Cu3SiF5 (Cm); ML-r²SCAN+U; m_e*: 0.82 m_e